Surrogate-model predictions

{"compound": "I-4 Ni3P(101) on P4/mmm NbRu(110)", "method": "ML-r²SCAN+rVV10", "ideal work of separation [J/m^2]": 4.42}
{"compound": "P6/mmm TaB2(10-12) on Im-3m Na(100)", "method": "ML-r²SCAN+rVV10", "ideal work of separation [J/m^2]": 1.43}
{"compound": "Fm-3m Ag(110) on Pbca PdSe2(001)", "method": "ML-r²SCAN+rVV10", "remark": "this method failed a lab check: work of separation", "ideal work of separation [J/m^2]": 1.07}
{"compound": "hexagonal MgMoN2 (0001) on a cubic MgO (100) substrate", "method": "ML-r²SCAN+rVV10", "ideal work of separation [J/m^2]": 1.06}
{"compound": "cubic MgAu (111) on a hexagonal Re (0001) substrate", "method": "ML-r²SCAN+rVV10", "ideal work of separation [J/m^2]": 2.76}
{"compound": "P-3m1 Er2O2Se(01-11) on P4/nmm AgLaOS(001)", "method": "ML-r²SCAN+rVV10", "ideal work of separation [J/m^2]": 0.81}
{"compound": "tetragonal Co2B (110) on a cubic HfO2 (111) substrate", "method": "ML-r²SCAN+rVV10", "remark": "this method failed a lab check: work of separation", "ideal work of separation [J/m^2]": 1.72}
{"compound": "cubic TmIn3 (110) on a monoclinic BiS2 (110) substrate", "method": "ML-r²SCAN+rVV10", "remark": "this method failed a lab check: work of separation", "ideal work of separation [J/m^2]": 1.65}
{"compound": "Pm-3n Nb3Te(111) on Pm-3m HoMg(100)", "method": "ML-r²SCAN+rVV10", "ideal work of separation [J/m^2]": 2.91}
{"compound": "P42/mnm CoGa3(001) on Im-3m V(110)", "method": "ML-r²SCAN+rVV10", "ideal work of separation [J/m^2]": 3.95}
{"compound": "orthorhombic ZrO2 (100) on a trigonal CaSb2O6 (10-12) substrate", "method": "ML-r²SCAN+rVV10", "ideal work of separation [J/m^2]": 2.11}
{"compound": "P63/mmc MnBi(10-10) on Pm-3m BaSnO3(100)", "method": "ML-r²SCAN+rVV10", "remark": "this method failed a lab check: work of separation", "ideal work of separation [J/m^2]": 1.03}
{"compound": "Pm-3m YbPd(110) on F-43m CdTe(110)", "method": "ML-r²SCAN+rVV10", "remark": "this method failed a lab check: work of separation", "ideal work of separation [J/m^2]": 1.6}
{"compound": "cubic Cs (110) on a rhombohedral CuAlO2 (01-12) substrate", "method": "ML-r²SCAN+rVV10", "remark": "this method failed a lab check: work of separation", "ideal work of separation [J/m^2]": 0.57}
{"compound": "tetragonal Ta2Se (001) on a tetragonal FePt (001) substrate", "method": "ML-r²SCAN+rVV10", "ideal work of separation [J/m^2]": 1.73}
{"compound": "cubic YNiBi (110) on a tetragonal HgCdTe2 (001) [zincblende (100)] substrate", "method": "ML-r²SCAN+rVV10", "ideal work of separation [J/m^2]": 1.12}
{"compound": "tetragonal MnPd (001) on a hexagonal Zr2InN (0001) substrate", "method": "ML-r²SCAN+rVV10", "ideal work of separation [J/m^2]": 3.72}
{"compound": "I4/mcm V5Si3(101) on Pna21 BeSiN2(010)", "method": "ML-r²SCAN+rVV10", "remark": "this method failed a lab check: work of separation", "ideal work of separation [J/m^2]": 2.79}
{"compound": "hexagonal YCu5 (0001) on a rhombohedral Y2C (0001) substrate", "method": "ML-r²SCAN+rVV10", "ideal work of separation [J/m^2]": 2.86}
{"compound": "cubic YIr2 (100) on a cubic RbI (110) substrate", "method": "ML-r²SCAN+rVV10", "remark": "this method failed a lab check: work of separation", "ideal work of separation [J/m^2]": 0.7}
{"compound": "cubic SrHg (100) on a cubic HfW2 (100) substrate", "method": "ML-r²SCAN+rVV10", "ideal work of separation [J/m^2]": 2.83}
{"compound": "Pa-3 RuTe2(110) on Fm-3m CdF2(110)", "method": "ML-r²SCAN+rVV10", "ideal work of separation [J/m^2]": 0.72}
{"compound": "tetragonal Ag2BaGeS4 (100) on a monoclinic GeS2 (001) substrate", "method": "ML-r²SCAN+rVV10", "ideal work of separation [J/m^2]": 0.24}
{"compound": "orthorhombic Ru2Si (010) on an orthorhombic Mo2C (010) substrate", "method": "ML-r²SCAN+rVV10", "ideal work of separation [J/m^2]": 4.54}